Surrogate-model predictions for real and hypothetical materials (not first-principles results).

| compound | space group | method | result |
|---|---|---|---|
| MgCu2Te2 | C2/m | ML-r2SCAN | ε∞ (r2SCAN) 10.3 |
| Mg8Be7SnTe4Se12 | P1 | ML-r2SCAN | ε∞ (r2SCAN) 5.67 |
| Dy2O2(CN2) | P-3m1 | ML-HSE06 | high-frequency dielectric constant 3.66 |
| Be6NiMnO8 | Immm | ML-r²SCAN+U and HSE06 | high-frequency dielectric constant 3.37 |
| B3 CaTe | - | ML-r2SCAN | ε∞ (r2SCAN) 3.87 |
| Rb4Cu2HgO4 | C2/m | ML-HSE06 | high-frequency dielectric constant 3.07 |
| Au2O2S | P31 | ML-r²SCAN and r²SCAN+rVV10 | high-frequency dielectric constant 7.37 |
| Pd2(BF4)F3 | R-3m | ML-r2SCAN | ε∞ (r2SCAN) 2.97 |